Estimates, from a fitted model

# ML-estimated energy gap [eV]; ML-estimated compression modulus [GPa]
Si4C: 1.1 130
Ga1.62Cu0.38Se2.5: 1.8 50
Sb4(GeSe4)3: 1.3 25.3
hexagonal Cd0.9991Nb0.0009Se (#186): 1.8 53
ZnCd2RuO6 (P21/c): 1.1 152
CaZn3O4: 3.5 115
Rb1.56Ni1.5Ti6.5O16: 2.4 133
monoclinic BaSi0.5Ti0.5O3 (#15): 3.6 93